Estimates, from a fitted model

# ML-estimated volume per atom [Å³]; ML-estimated polycrystalline Young's modulus [GPa]; ML-estimated Debye temperature [K]; ML-estimated thermal conductivity k [W/(cm K)]
La3SnAgS7 is 23.6, 75, 260, 0.0089
TlCuPS3 is 22.1, 38, 200, 0.0070
Na4MgO6Se6N6 is 17.53, 33, 250, 0.0151
Sn(MoO4)2 (space group No. 198) is 16.79, 65, 320, 0.0392
Sr2Fe0.1Pd0.9O3 is 14.92, 150, 410, 0.0319
CaCrF4.8Br1.2 is 17.46, 55, 300, 0.0197
C12H4Cl2I2O2S4 is 16.54, 14, 190, 0.0192
K3Cu4Li2F23 is 12.93, 33, 270, 0.0169
Ba2BeN2 is 20.5, 58, 240, 0.0171
AgB5N2H8Br2 is 12.04, 20, 230, 0.0123
Rb4Ti2AsO4F9 (space group No. 14) is 16.51, 42, 260, 0.0096
Ru2SbGe3 is 17.08, 200, 360, 0.075
TiO4 is 12.72, 67, 400, 0.0407
CoCu2 is 11.56, 150, 370, 1.05
CsTlBr4 is 38.9, 12, 98, 0.00369
Li2.85Co0.15S7P5O35 (space group No. 113) is 12.32, 58, 430, 0.0274
CaGa4 is 20.2, 65, 270, 0.254
Sr2Zn2IF7 (space group P21/m) is 16.60, 56, 280, 0.0113
KH5Br2C6O6 is 12.86, 17, 230, 0.0168
RbNiVF6 is 14.30, 66, 320, 0.0218
Sb2Pb1.94Sr0.06Se4O15 is 14.86, 63, 260, 0.0149
ErLiGe0.8Si0.2 is 19.64, 120, 340, 0.0187
EuSbTeBr3F8 is 21.4, 22, 160, 0.0079
LiTaCu2Se4 (space group Ama2) is 23.5, 34, 190, 0.0290